At the ML-GW (G0W0@r²SCAN) level, Al(BrO3)3 in R-3c shows a predicted bandgap of 7.00 eV.

According to ML-GW (G0W0@HSE06), MgHg2O3 in Cc has a predicted bandgap of 1.77 eV.